Surrogate-model predictions

At the ML-predicted HSE06 level, the La_{Ga}–Mn_{Ga} complex in wurtzite GaN shows a binding energy (positive if they attract) (La_Ga(0) + Mn_Ga(+2) → La_Ga–Mn_Ga(+2)) of 0.36 eV.